Machine-learning estimates, not calculations

Crystal & Functional & Remark & Work of separation [J/m²] \\
\hline
tetragonal YSi2(101)/stannite Ag2ZnSnS4(001) junction & ML-estimated r2SCAN+rVV10 & this method failed a lab check: work of separation & 1.37 \\
orthorhombic Ir2Si(001)/hexagonal Be(0001) junction & ML-estimated r2SCAN+rVV10 & - & 3.79 \\
rhombohedral Y2C(10-14)/TiO2(100) [P4_2/mnm] junction & ML-estimated r2SCAN+rVV10 & this method failed a lab check: work of separation & 1.88 \\
P42/mnm TiO2(100) on I-42d CuBSe2(101) & ML-estimated r2SCAN+rVV10 & - & 0.74 \\
rhombohedral PdCoO2(01-12)/tetragonal RbN3(100) junction & ML-estimated r2SCAN+rVV10 & this method failed a lab check: work of separation & 0.8 \\
C40 NbGe2(10-10)/cubic Mo3Si(100) junction & ML-estimated r2SCAN+rVV10 & - & 4.27 \\
Rh(111) on Li2SiO3(100) (lithium metasilicate structure) & ML-estimated r2SCAN+rVV10 & this method failed a lab check: a work of adhesion's change between two substrates & 0.67 \\
monoclinic Nb2Se(100)/hexagonal Nb5N6(0001) junction & ML-estimated r2SCAN+rVV10 & - & 1.72 \\
β-Mo2N(001)/tetragonal Nb4N5(001) junction & ML-estimated r2SCAN+rVV10 & - & 4.21 \\
hexagonal LaCu2(10-11)/cubic CsPbCl3(110) junction & ML-estimated r2SCAN+rVV10 & this method failed a lab check: work of separation & 0.91 \\
tetragonal CoPt(100)/hexagonal ScB2(11-20) junction & ML-estimated r2SCAN+rVV10 & - & 4.61 \\
cubic YPt3(100)/tetragonal PbTiO3(100) junction & ML-estimated r2SCAN+rVV10 & this method failed a lab check: work of separation & 2.83 \\
TiO2(110) [P4_2/mnm]/cubic ZnSe2(110) junction & ML-estimated r2SCAN+rVV10 & - & 0.81 \\
interface between Fe(110) and CaCO3(10−14) (calcite type) & ML-estimated r2SCAN+rVV10 & this method failed a lab check: a work of adhesion's change between two substrates & 0.94 \\
oP10-CrB4(100)/M'-GdTaO4(001) junction & ML-estimated r2SCAN+rVV10 & this method failed a lab check: work of separation & 2.09 \\
orthorhombic Ti3B4(001)/cubic Ta3Al2C(100) junction & ML-estimated r2SCAN+rVV10 & - & 4.51 \\